rhombohedral Tl2PbCr2O8 [R-3m] by ML-DFT-r2SCAN => hole mass 2.12 m_e
monoclinic K5(O2)Br3 [C2/m] by ML-r²SCAN+rVV10 => hole mass 12.2 m_e
cubic Ca3Mo2Si3O12 [Ia-3d] by ML-r²SCAN+U => hole mass 5.8 m_e
tetragonal KLiZnS2 [I-4m2] by ML-DFT-r2SCAN => hole mass 1.28 m_e
rhombohedral MgAl2SiO6 [R-3m] by ML-DFT-r2SCAN => hole mass 2.58 m_e
rhombohedral WAs6O12 [R-3] by ML-DFT-r2SCAN => hole mass 2.02 m_e
monoclinic FeMnTeO6 [C2/c] by ML-r²SCAN+U => hole mass 2.96 m_e
triclinic Na4FeRh3S8 [P1] by ML-r²SCAN+U => hole mass 4.1 m_e
FeTiW2O8 [P-1] by ML-r²SCAN+U => hole mass 7.6 m_e
rhombohedral Mo3WF24 [R-3] by ML-r²SCAN+rVV10 => hole mass 31.7 m_e
BaSrMg2Si2 [P21/m] by ML-DFT-r2SCAN => hole mass 0.39 m_e
monoclinic CdAl4As4Se [Cm] by ML-r²SCAN+rVV10, averaged at 300 K => mean hole mass 0.68 mₑ
lithium sodalite (Li4Al3Si3O12Cl) by ML-DFT-r2SCAN => hole mass 21.9 m_e
BaSrBr4 [P-1] by ML-r²SCAN+rVV10 => hole mass 2.46 m_e
monoclinic K2USnSe4 [P2/m] by ML-r²SCAN+rVV10 => hole mass 1.24 m_e
Mg3Nb2O8 [Cmce] by ML-DFT-r2SCAN => hole mass 3.9 m_e